Estimated by a model fitted to DFT

## o-HfO2 in Pca21, In on Hf's site next to Ni on Hf's site
ML-estimated HSE06 results
remark: shallow levels aren't counted
position of the -2/-3 level above the VBM: 1.84 eV

## cubic BAs in F-43m, extra, interstitial sodium atom beside hafnium on the boron site
ML-predicted HSE06 results
neutral complex dissociation energy: 0.2 eV

## wurtzite AlN in P63mc, nearest-neighbor pair of Sn at an Al site and Sc in place of one Al atom
ML-predicted HSE06 results
remark: shallow levels aren't counted
+1/-1 ionization level above the VBM: 4.36 eV

## 2H-MoS2 in P63/mmc, Al on Mo's site next to Te on S's site
ML-HSE06 results
complex binding energy, Al_Mo(-2) + Te_S(0) → Al_Mo–Te_S(-2): 0.3 eV

## alpha-quartz SiO2, complex of nitrogen on the oxygen site and a carbon interstitial
ML-predicted HSE06 results
remark: shallow levels aren't counted
transition level below conduction band (+1/0): 3.41 eV

## α-Al2O3, W_Al–V_Al pair in the 0 charge state
ML-predicted r2SCAN results
migration energy: 2.97 eV

## anatase TiO2, Ta on Ti's site next to interstitial Co
ML-HSE06 results
binding energy (Fermi level at the conduction band's bottom): -0.17 eV

## wurtzite GaN in P63mc, 1NN complex of one Cr atom in an interstitial position with a single Ga interstitial
ML-predicted HSE06 results
binding energy for all-neutral constituents: 1.54 eV

## monoclinic ZrO2 in P21/c, nearest-neighbour pair of Te substituting for O and substitutional Mn on the Zr site
ML-HSE06 results
binding energy when E_F lies at mid-gap: 1.3 eV

## tetragonal SrTiO3, first-neighbour pair formed by Ga at a site normally held by O and Mg on the Ti sublattice
ML-estimated HSE06 results
binding energy (positive if they attract) (Ga_O(+5) + Mg_Ti(-2) → Ga_O–Mg_Ti(+3)): 1.02 eV

## orthorhombic Si2N2O, Nb at a site normally held by Si next to F at an interstitial site
ML-estimated HSE06 results
remark: shallow levels aren't counted
0/-1 ionization level above the VBM: 4.15 eV

## diamond-cubic Ge in Fd-3m, substitutional Cd on the Ge site and the Ge monovacancy on neighbouring sites
ML-predicted HSE06 results
remark: shallow levels aren't counted
transition level below conduction band (-1/-2): 0.44 eV

## rutile SnO2 in P42/mnm, complex of Ca substituting for Sn and Mg replacing a Sn atom
ML-predicted HSE06 results
complex binding energy with E_F at the conduction band's bottom: -1.62 eV

## HfSiO4 in I41/amd, migration of interstitial Mn, zircon-type, charge +2
ML-estimated r2SCAN results
activation energy for migration: 0.41 eV

## wurtzite BeO in P63mc, O on Be's site next to Si on Be's site
ML-HSE06 results
remark: shallow levels aren't counted
transition level above valence band (-2/-3): 8.51 eV

## β-Ga2O3, nearest-neighbour configuration of Ti at a site normally held by Ga and Cd occupying one Ga site
ML-estimated HSE06 results
complex binding energy, Cd_Ga(0) + Ti_Ga(+1) → Cd_Ga–Ti_Ga(+1): 0.27 eV